Surrogate-model predictions

Q: What does ML-estimated HSE06 give for the Ga-Sc pair (GaMg–ScMg) in rock-salt magnesium oxide?
A: The complex binding energy (> 0 is attractive) for Fermi energy at mid-gap is -0.41 eV.

Q: What does ML-predicted HSE06 give for the Sn-N pair (Sn_Ga–N_i) in zinc-blende gallium arsenide?
A: The complex binding energy (> 0 is attractive) for neutral pair from neutral constituents is 1.19 eV.

Task: estimate the estimated HSE06 result for the Sn-Mn pair (Sn_C–Mn_i) in cubic diamond (carbon).
Answer: complex binding energy (> 0 is attractive) for Sn_C⁰ + Mn_i⁻ → (Sn_C-Mn_i)⁻ 1.03 eV

Task: estimate the estimated HSE06 result for the As-vacancy pair (AsO–VO) in monoclinic ordered Hf0.5Zr0.5O2 (space group Pc, #7) (long-range-ordered alloy).
Answer: complex binding energy (> 0 is attractive) for neutral pair from neutral constituents 2.53 eV

Task: estimate the estimated HSE06 result for the Si-Zn pair (SiGe–ZnGe) in germanium-I.
Answer: complex binding energy (> 0 is attractive) for neutral pair from neutral constituents -0.05 eV

Q: What does estimated HSE06 give for Ca on Sn's site next to Zn on Sn's site in rutile SnO2 (space group P42/mnm)?
A: The complex binding energy (> 0 is attractive) for neutral pair from neutral constituents is 1.55 eV.

Task: estimate the ML-HSE06 result for Cd on Ge's site next to Mg on Ge's site in α-quartz GeO2 (space group P3121).
Answer: complex binding energy (> 0 is attractive) for Cd_Ge⁻ + Mg_Ge⁰ → (Cd_Ge-Mg_Ge)⁻ 1.74 eV

Task: estimate the ML-predicted HSE06 result for Mo on Hf's site next to Si on Hf's site in monoclinic HfO2 (space group P21/c).
Answer: complex binding energy (> 0 is attractive) for Mo_Hf⁻ + Si_Hf²⁻ → (Mo_Hf-Si_Hf)³⁻ -0.37 eV

Task: estimate the estimated HSE06 result for the Br-I pair (BrTe–ITe) in zinc-blende cadmium telluride (space group F-43m, #216).
Answer: complex binding energy (> 0 is attractive) for neutral pair from neutral constituents -0.07 eV

Q: What does surrogate HSE06 give for the Bi-Li pair (Bi_Si–Li_i) in diamond cubic silicon?
A: The complex binding energy (> 0 is attractive) for Bi_Si⁺ + Li_i⁺ → (Bi_Si-Li_i)²⁺ is -0.36 eV.

Task: estimate the ML-predicted HSE06 result for the Li-N pair (LiLa–NO) in A-lanthanum oxide.
Answer: complex binding energy (> 0 is attractive) for neutral pair from neutral constituents 2.74 eV

Q: What does ML-HSE06 give for the C-Li pair (C_i–Li_i) in wurtzite zinc oxide (space group P63mc, #186)?
A: The complex binding energy (> 0 is attractive) for neutral pair from neutral constituents is 0.42 eV.

Task: estimate the surrogate HSE06 result for the As-Sc pair (AsAl–ScAl) in rhombohedral perovskite lanthanum aluminate.
Answer: complex binding energy (> 0 is attractive) for As_Al²⁺ + Sc_Al⁰ → (As_Al-Sc_Al)²⁺ 0.08 eV

Task: estimate the ML-HSE06 result for the Li-Si pair (LiIn–SiGa) in CuAu-type In0.5Ga0.5As (long-range-ordered alloy).
Answer: complex binding energy (> 0 is attractive) for Li_In²⁻ + Si_Ga⁺ → (Li_In-Si_Ga)⁻ 0.56 eV

Q: What does surrogate HSE06 give for the Sc-Fe pair (Sc_Ga–Fe_i) in wurtzite gallium nitride (space group P63mc, #186)?
A: The complex binding energy (> 0 is attractive) for Sc_Ga⁰ + Fe_i⁺ → (Sc_Ga-Fe_i)⁺ is 0.24 eV.

Q: What does ML-estimated HSE06 give for the Sr-W pair (SrBe–WBe) in bromellite (beryllium oxide)?
A: The complex binding energy (> 0 is attractive) for Fermi energy at the valence band edge is -0.99 eV.

Q: What does ML-HSE06 give for the Sn-Li pair (Sn_Al–Li_i) in sapphire (alumina)?
A: The complex binding energy (> 0 is attractive) for Sn_Al⁻ + Li_i⁻ → (Sn_Al-Li_i)²⁻ is 1.21 eV.

Task: estimate the estimated HSE06 result for the As-N pair (As_N–N_i) in sinoite (disilicon dinitride oxide).
Answer: complex binding energy (> 0 is attractive) for As_N⁺ + N_i⁰ → (As_N-N_i)⁺ 1.99 eV

Q: What does estimated HSE06 give for the F-In pair (FO–InSc) in cubic scandium oxide?
A: The complex binding energy (> 0 is attractive) for F_O⁻ + In_Sc⁰ → (F_O-In_Sc)⁻ is 1.13 eV.

Task: estimate the ML-predicted HSE06 result for the Cl-O pair (ClC–OC) in 4H-silicon carbide (space group P63mc, #186).
Answer: complex binding energy (> 0 is attractive) for Fermi energy at the conduction band edge 1.23 eV

Task: estimate the surrogate HSE06 result for the Mo-Li pair (Mo_Ga–Li_i) in β-gallium oxide.
Answer: complex binding energy (> 0 is attractive) for Mo_Ga⁺ + Li_i⁺ → (Mo_Ga-Li_i)²⁺ -0.35 eV

Q: What does ML-estimated HSE06 give for Al on Zr's site next to interstitial O in monoclinic ZrO2 (space group P21/c)?
A: The complex binding energy (> 0 is attractive) for Al_Zr⁻ + O_i²⁺ → (Al_Zr-O_i)⁺ is 1.58 eV.

Q: What does estimated HSE06 give for Ca on B's site next to P on B's site in h-BN (space group P63/mmc)?
A: The complex binding energy (> 0 is attractive) for neutral pair from neutral constituents is 2.88 eV.

Q: What does surrogate HSE06 give for I on S's site next to interstitial Ni in 2H-MoS2 (space group P63/mmc)?
A: The complex binding energy (> 0 is attractive) for I_S⁺ + Ni_i⁰ → (I_S-Ni_i)⁺ is -0.11 eV.